{"compound": "tetragonal YMgTlFe5B16(102) surface", "space_group": "No. 140", "method": "ML-r2SCAN", "E_surf [J m-2]": 2.02}
{"compound": "orthorhombic Sr2OsC2", "space_group": "No. 62", "method": "ML-r2SCAN", "E_form [eV/atom]": -0.07}
{"compound": "orthorhombic Cs2SnTe3", "space_group": "No. 61", "method": "ML-r2SCAN", "r2SCAN-calculated ε_inf": 5.25}
{"compound": "amorphous Ga12Se88", "method": "ML-r²SCAN+rVV10", "remark": "a learned potential made the glass", "elastic modulus (E) [GPa]": 15.3}